| Compound | Space group | Case | Theory | Remark | Result |
|---|---|---|---|---|---|
| LiAlSn2As4 | No. 82 | - | ML-r²SCAN | - | high-frequency dielectric constant ε∞ (r2SCAN) 11 |
| Sr2CrO4 | No. 139 | - | ML-r2SCAN+U | - | B0 139 GPa |
| SiSe (silicon monoselenide) | No. 166 | - | ML-HSE06 | - | predicted bandgap energy 0.1 eV |
| bilayer LiReO2F4 | - | - | ML-r2SCAN+rVV10 | this method failed a lab check | work of adhesion (Wad) 0.30 J/m² |
| Y33Pb34S33 glass | - | - | ML-r²SCAN | a learned potential made the glass | static relative permittivity εr 22 |
| film of α-GaF3 (10-14) on tetragonal Ga2AsP (100) [zincblende (110)] | - | - | ML-r2SCAN+rVV10 with HSE06 band edges | - | valence-band offset (GaF3 minus Ga2AsP) -6.0 eV |
| CaNiAs2O7 | No. 14 | (10-4) facet | ML-r²SCAN | - | VBM depth below vacuum 7.0 eV |
| ordered Ba2Si0.5Ge0.5 | No. 15 | - | ML-r²SCAN | - | formation energy per atom -0.4 eV atom⁻¹ |
| interface between Al (001) and SrF2 (111) | - | - | ML-r2SCAN+rVV10 with HSE06 band edges | - | n-type SBH 2.7 eV |
| Fe71C22N7 glass (mass density 2.417 g cm⁻³) | - | - | ML-r2SCAN+rVV10 | a learned potential made the glass | formation energy E_f 0.3 eV atom⁻¹ |
| Al4CO4 (aluminium tetraoxycarbide) | No. 36 | Fe_Al defect | ML-HSE06 | further charges may be stable | (1+/0) thermodynamic transition level above the valence band edge 0.4 eV |
| Tl2GeSb | No. 99 | - | ML-r²SCAN | - | predicted bandgap energy 0.0 eV |
| In2SiTe | I-42d | neutral Si vacancy, Si-rich | ML-r2SCAN+rVV10 | - | ΔEf 1.8 eV |
| interface between VPd2 and diamond (001) | - | - | ML-r²SCAN | - | specific interface energy γi 3.9 J/m² |
| Ti4Cu2Ga5 | P2/m | - | ML-r²SCAN | - | predicted bandgap energy 0.0 eV |
| Ac4GeSb2Se | P2/m | (001) surface | ML-r2SCAN+rVV10 | - | work function φ 3.6 eV |
| 98BaO-2TiO2 glass (mol%) | - | - | ML-r2SCAN+rVV10 | a learned potential made the glass | Young's modulus 36 GPa |
| interface between ScPd2Ga and AlGaSb2 (110) | - | - | ML-r²SCAN | - | specific interface energy γi 0.4 J/m² |
| AgAl5Se8 | No. 111 | - | ML-r2SCAN+rVV10 | - | shear modulus 21 GPa |
| Sr4ZnAsTe2 | No. 10 | - | ML-r2SCAN+rVV10 | - | formation energy per atom -1.4 eV atom⁻¹ |
| ZrO2–Re3Sn interface | - | - | ML-r²SCAN | a learned potential made the glass | work of separation W_sep without relaxation 0.5 J/m² |
| cubic RbF (100)/orthorhombic perovskite CaMnO3 (010) stack | - | - | ML-r2SCAN+rVV10 | this method failed a lab check | ideal work of separation (W_sep) 1.7 J/m² |
| Sr5Sn2P6 | Pbam | Ca on Sr's site | an ML model of the study of a defect (r2SCAN, against HSE06's band edges) | further charges may be stable | E_form (mid-gap Fermi level, growth conditions favoring the defect) 0.2 eV |
| interface between Cr3Si and AlSb (110) | - | - | ML-r²SCAN | - | specific interface energy γi 2.0 J/m² |